Predictions of a model fitted to DFT for real and hypothetical materials

When a ZrSe3(001) (P21/m)/ZnF2(110) (P42/mnm) stack is calculated with ML-r2SCAN+rVV10 (remark: this method failed a lab check), the work of separation (WoS) is 0.27 J/m2. We ran ML-r2SCAN+rVV10 on Fm-3m YP(100) on Pnma TiSi(110) (remark: this method failed a lab check) and found that its work of separation (WoS) is 1.44 J/m2. When AlLaNd6 (P4/mmm) is calculated with ML-DFT-r2SCAN, the G-modulus is 20.2 GPa. We ran ML-r2SCAN+rVV10 with HSE06 band edges on the interface between Cu3Au(111) and LaScO3(100) (orthorhombic perovskite type) and found that its ΦBn is 2.62 eV.